Compound  Theory  Interface energy per unit area [J m⁻²]
ScPd₂Ga–CdZnTe₂(001) interface  ML-r2SCAN  0.26
PdSi–ZnTe(001) interface  ML-r2SCAN  0.76
Zr₂Cu–3C-SiC(110) interface  ML-r2SCAN  1.13
Nb₃Ga–GaN(0001̄) interface  ML-r2SCAN  0.49
Er–AlGaN₂(0001̄) interface  ML-r2SCAN  -2.16
La₄Rh₃–InAlP₂(110) interface  ML-r2SCAN  -1.08
VB on SiGe(110)  ML-r2SCAN  1.85
TiCr2 on AlGaAs2(001)  ML-r2SCAN  0.45
VAu2 on InAlAs2(110)  ML-r2SCAN  0.66
Pd2Ge on 3C-SiC(001)  ML-r2SCAN  1.39
NbIr₃–GaP(110) interface  ML-r2SCAN  1.01
GdSi–3C-SiC(110) interface  ML-r2SCAN  2.12
Nb₆C₅–InP(001) interface  ML-r2SCAN  0.82
Mo₃Si–InGaP₂(110) interface  ML-r2SCAN  1.31
Ti3Sb on CdSe(10-10)  ML-r2SCAN  -0.26
Mg₂Y–ZnO(0001) interface  ML-r2SCAN  -7.08